Estimated by a model fitted to DFT

Formula; Theory; Remark; Work of separation W_sep [J m⁻²]
film of orthorhombic BiTi₈O₇(010) on rhombohedral thallium antimony telluride (0001); ML-r²SCAN+rVV10; this method failed a lab check: work of separation; 0.5
film of hexagonal close-packed osmium(0001) on hexagonal niobium disilicide (10-10); ML-r²SCAN+rVV10; -; 4.4
Pm-3n Nb3Pt(110) on R-3m SrZrN2(10-14); ML-r²SCAN+rVV10; this method failed a lab check: work of separation; 2.36
film of monoclinic Pt₃Si(110) on tetragonal Y₂BiO₂(001); ML-r²SCAN+rVV10; -; 3.6
film of cubic zirconium dodecaboride (111) on cubic aluminum antimonide (111)B; ML-r²SCAN+rVV10; this method failed a lab check: work of separation; 1.76
film of tetragonal SrGa₄(112) on antifluorite diiridium phosphide (100); ML-r²SCAN+rVV10; -; 3.9
Imm2 Cu2GeTe3(010) on P63/mcm Ti5Si3(10-10); ML-r²SCAN+rVV10; -; 2.32
Fm-3m TaC(100) on I41md NbP(101); ML-r²SCAN+rVV10; -; 2.18